Predictions of a model fitted to DFT

C5H8NO3PS (P21/c) / ML-r²SCAN+rVV10 / mean electron mass 5 electron masses
Cu4Po14Ge2MoO37 (P-1) / ML-r²SCAN / mean electron mass 5 electron masses
K2V2O5 (C2/m) / ML-r²SCAN+U / mean electron mass 6 electron masses
Y2TiO5 (P21/c) / ML-r²SCAN / mean electron mass 5 electron masses
Cs4HgS2 (R-3m) / ML-r²SCAN+rVV10 / mean electron mass 0.7 electron masses
Rb2(C3)Br (P4/mbm) / ML-r²SCAN+rVV10 / mean electron mass 0.8 electron masses
CsZn(GaH4)3 (R3) / ML-r²SCAN / mean electron mass 1.0 electron masses
GaOF (Pnma) / ML-r²SCAN+rVV10 / mean electron mass 0.4 electron masses
SrNiF4 (I4/mcm) / ML-r²SCAN+U / mean electron mass 4 electron masses
Ca(ClO2)2 (Ccce) / ML-r²SCAN+rVV10 / mean electron mass 0.9 electron masses
AgYGe2Se6 (C2/c) / ML-r²SCAN+rVV10 / mean electron mass 0.5 electron masses
CaAc2H8 (Immm) / ML-r²SCAN / mean electron mass 0.8 electron masses